Estimates from a network trained on simulations for real and hypothetical materials (not calculations)

[an ML model of the study of adsorption in HSE06 (starting from r²SCAN's structures)] Nb15O37 (Fmmm), (010) surface: DFT-HSE06 adsorption energy of atomic sulfur = -0.38 eV
[ML-RPBE] Y3MgSn2 (Pmc21), (120) surface: OH adsorption energy (RPBE) = -2.44 eV
[ML-DFT-r2SCAN] Ag5AuCl4 (Cm): compression modulus = 34.4 GPa
[ML-DFT-r2SCAN] tetragonal HoAg2Pd9 (P4/mmm, #123): heat of formation = -0.32 eV per atom
[ML-DFT-r2SCAN] LaScAgAl (F-43m), (311) surface: WF = 3.07 eV
[ML-RPBE] orthorhombic TiPt2(0 1 3) surface (Immm, #71): NH3 adsorption energy (RPBE) = -0.77 eV
[ML-DFT-PBEsol] monoclinic Y8Hf10Zr5N24 (Cm, #8): resistivity ρ at 300 K = 18.3 micro-ohm cm
[ML-DFT-r2SCAN] MgRh/ZnTe(001): interface energy E_int = 0.15 J/m2
[ML-DFT-r2SCAN] LaSrPd2P2 (P-3m1): compression modulus = 93 GPa
[ML-r²SCAN with HSE06 band edges] monoclinic ordered CaSe0.2S0.8 (C2/m, #12), Ca-site Tb (remark: further charges may be stable; 4f levels left out): trap level Et − Ev (+/0) = 3.20 eV
[ML-r²SCAN+rVV10] LiBiGe3Te5 (Cm): heat of formation = -0.23 eV per atom
[ML-DFT-r2SCAN] non-crystalline Ge25P5S70 (remark: a learned potential made the glass): DC dielectric constant = 5.76
[ML-r²SCAN+rVV10] tetragonal Rb2MgCl4 (I4/mmm, #139): effective hole mass = 3.4 m_0
[ML-r²SCAN with HSE06 band edges] RhPb2/ZnO(0001) (remark: this method failed a lab check): n-type barrier height = -0.53 eV
[ML-r²SCAN+rVV10 with HSE06 band edges] Cmcm Sr2Ta2O7(010) grown on Fm-3m HfO2(110), coincidence cell 3: valence band offset Ev(film) − Ev(substrate) = -1.39 eV
[ML-r²SCAN+rVV10] orthorhombic ordered BaTe0.5Se0.375S0.125(1 0 3) surface (Immm, #71), from the bulk band edges: ionization potential (IP) = 4.49 eV
[ML-DFT-HSE06] non-crystalline (Ga2O3)0.57(Al2O3)0.43 (remark: a learned potential made the glass): estimated E_gap (incl. tail states) = 4.46 eV
[ML-r²SCAN+rVV10] monoclinic LiAlTeSe (Cc, #9) (remark: without LO-TO splitting): highest optical phonon frequency at Γ = 389 cm^-1
[ML-r²SCAN+rVV10 with HSE06 band edges] CuAu(101) bonded to Na2O(111): n-type barrier height = 2.60 eV
[ML-r²SCAN with HSE06's shift] amorphous As10Ge14Si13Te63 (remark: a learned potential made the glass; this method failed a lab check): estimated Tauc bandgap Eg = 0.74 eV
[ML-r²SCAN+U] BiNiO(AsO4) (P-1) (remark: without LO-TO splitting): highest optical phonon frequency at Γ = 845 cm^-1
[ML-r²SCAN+rVV10] monoclinic Cs6BaCuBi3 (C2/c, #15): estimated bandgap energy = 0.65 eV
[ML-DFT-r2SCAN] hexagonal Ti4SnOMg2 (P-6m2, #187): modulus of rigidity = 58 GPa
[ML-r²SCAN+U] HoNi7O8 (I4/mmm): modulus of rigidity = 85 GPa
[ML-HSE06 with spin–orbit coupling] AlAs0.0625P0.6875Sb0.25/AlAs0.0625P0.9375 on Ge(110) (remark: this method failed a lab check): valence band offset Ev(first layer) − Ev(second layer) = 0.58 eV
[ML-r²SCAN+rVV10 with HSE06 band edges] P-421c Pd4Se(100)/P21/m Bi2In4S9(001) stack (remark: this method failed a lab check): n-type barrier height = 0.84 eV
[ML-DFT-r2SCAN] cubic Y6Ti21C26(1 0 0) surface (Fm-3m, #225): specific surface energy = 1.42 J/m2
[ML-HSE06 with spin–orbit coupling] ZnTe0.3125S0.6875/ZnSe interface, (001) orientation, at the in-plane lattice constant of GaAs (remark: this method failed a lab check): conduction band offset Ec(second layer) − Ec(first layer) = -0.08 eV
[ML-DFT-r2SCAN] tetragonal Cd8S(3 1 0) surface (I4/mmm, #139): WF = 3.93 eV
[ML-r²SCAN+U] monoclinic LaBiAl2Mo2O12(0 1 1) surface (Pc, #7): ionization potential (IP) = 6.93 eV
[ML-DFT-r2SCAN] KOsO4F (C2/m): heat of formation = -1.52 eV per atom
[ML-DFT-r2SCAN] monoclinic K3Ac(PO4)2 (P21/m, #11): compression modulus = 54 GPa